Estimated by a model fitted to DFT

{"formula": "tetragonal IrO₂(100)/tetragonal In(101) interface", "xc": "ML-r²SCAN+rVV10", "work of separation [J m⁻²]": 2.4}
{"formula": "Fd-3m Fe3O4(100) on Pnnm In4Se3(010)", "xc": "ML-r²SCAN+rVV10", "remark": "this method failed a lab check: work of separation", "work of separation [J m⁻²]": 0.6}
{"formula": "orthorhombic Cu₂GeTe₃(010)/orthorhombic BaPdS₂(110) interface", "xc": "ML-r²SCAN+rVV10", "remark": "this method failed a lab check: work of separation", "work of separation [J m⁻²]": 0.6}
{"formula": "P-3m1 Ni2In3(10-10) on Pm-3m TmTl(110)", "xc": "ML-r²SCAN+rVV10", "work of separation [J m⁻²]": 2.2}
{"formula": "hexagonal MgTe(112̄0)/orthorhombic Bi₂Al₄O₉(001) interface", "xc": "ML-r²SCAN+rVV10", "work of separation [J m⁻²]": 0.8}
{"formula": "hexagonal Be(0001)/tetragonal Bi₂OS₂(001) interface", "xc": "ML-r²SCAN+rVV10", "remark": "this method failed a lab check: work of separation", "work of separation [J m⁻²]": 0.7}
{"formula": "cubic NbO(100)/cubic YB₆(111) interface", "xc": "ML-r²SCAN+rVV10", "work of separation [J m⁻²]": 2.9}
{"formula": "hexagonal WC(112̄0)/tetragonal Ag₂ZnSnS₄(103) interface", "xc": "ML-r²SCAN+rVV10", "remark": "this method failed a lab check: work of separation", "work of separation [J m⁻²]": 2.9}
{"formula": "hexagonal Be(0001)/orthorhombic VB(010) interface", "xc": "ML-r²SCAN+rVV10", "work of separation [J m⁻²]": 5}
{"formula": "hexagonal Re(0001)/hexagonal CdS(0001)B interface", "xc": "ML-r²SCAN+rVV10", "remark": "this method failed a lab check: work of separation", "work of separation [J m⁻²]": 2.6}
{"formula": "Fm-3m Co2MnAl(110) on Im-3m Na(110)", "xc": "ML-r²SCAN+rVV10", "work of separation [J m⁻²]": 1.3}
{"formula": "orthorhombic NiGe(101)/hexagonal YCu₅(101̄0) interface", "xc": "ML-r²SCAN+rVV10", "work of separation [J m⁻²]": 2.9}
{"formula": "hexagonal Zn(0001)/tetragonal Pd₄Se(001) interface", "xc": "ML-r²SCAN+rVV10", "work of separation [J m⁻²]": 3.3}
{"formula": "hexagonal Pd₂Si(101̄0)/hexagonal InGaO₃(101̄2) interface", "xc": "ML-r²SCAN+rVV10", "remark": "this method failed a lab check: work of separation", "work of separation [J m⁻²]": 2.5}
{"formula": "cubic Si(110)/orthorhombic AlInN₂(100) [wurtzite (11-20)] interface", "xc": "ML-r²SCAN+rVV10", "work of separation [J m⁻²]": 2.5}
{"formula": "hexagonal Zr(101̄0)/rhombohedral RhF₃(011̄2) interface", "xc": "ML-r²SCAN+rVV10", "remark": "this method failed a lab check: work of separation", "work of separation [J m⁻²]": 4.7}
{"formula": "cubic Co₂MnGa(100)/rhombohedral LaCuO₂(011̄2) interface", "xc": "ML-r²SCAN+rVV10", "remark": "this method failed a lab check: work of separation", "work of separation [J m⁻²]": 1.8}
{"formula": "P63/mmc TiSe(10-10) on P2/c ZnWO4(111)", "xc": "ML-r²SCAN+rVV10", "remark": "this method failed a lab check: work of separation", "work of separation [J m⁻²]": 0.8}
{"formula": "cubic Mo₃Ge(110)/cubic CdS(110) interface", "xc": "ML-r²SCAN+rVV10", "remark": "this method failed a lab check: work of separation", "work of separation [J m⁻²]": 2.3}
{"formula": "cubic VIr₃(110)/cubic YMg(110) interface", "xc": "ML-r²SCAN+rVV10", "work of separation [J m⁻²]": 4.6}
{"formula": "RuAl(110) on top of rutile-structured SiO₂(100)", "xc": "ML-r²SCAN+rVV10", "remark": "this method failed a lab check: a work of adhesion's change between two substrates", "work of separation [J m⁻²]": 0.5}
{"formula": "Fm-3m Au(111) on Fm-3m KCl(100)", "xc": "ML-r²SCAN+rVV10", "remark": "this method failed a lab check: work of separation", "work of separation [J m⁻²]": 0.4}
{"formula": "hexagonal NiAs(101̄0)/tetragonal InBi(001) interface", "xc": "ML-r²SCAN+rVV10", "work of separation [J m⁻²]": 0.8}
{"formula": "orthorhombic InI(010)/monoclinic ScNbO₄(111̄) interface", "xc": "ML-r²SCAN+rVV10", "work of separation [J m⁻²]": 0.4}